Approximate values: calculated results with some random noise added.

For the donor ionization energy (0/+1) for the Y<sub>Ge</sub>–H<sub>i</sub> center in α-quartz germanium oxide, the approximate HSE06 value is 4.3 eV.
Approximate r2SCAN (Ansatz, on a learned potential's structure, coarse mesh) puts the grain boundary segregation energy per defect for a Σ11(113) CSL boundary in Mo decorated with C in interstice 1 and S in interstice 3 and missing the Mo atom with the most free volume at about -1.59 eV.
Applied to the Li<sub>Al</sub>–Sc<sub>Al</sub> center in w-aluminium nitride, approximate r²SCAN gives the (0/+1) defect level above the top of the valence band as about -0.1 eV.
Evaluating the pair binding energy (isolated defects minus complex) for E<sub>F</sub> = E<sub>v</sub> + E<sub>g</sub>/2 for the S<sub>O</sub>–V<sub>O</sub> center in monoclinic hafnium dioxide (remark: a level of S_O–v_O may be missing) with approximate HSE06 gives about 1.31 eV.
For the As (0001)/ML MoSSe (Se side down) junction, we find the approximate r2SCAN+rVV10 W<sub>ad</sub> (unrelaxed) to be 0.09 J/m².
The approximate LDA (VASP, on a learned potential's structure) grain boundary segregation energy per defect for the Cu Σ11(113) grain boundary with O at interstitial site 1 and C substituted at the loose site is -0.54 eV.
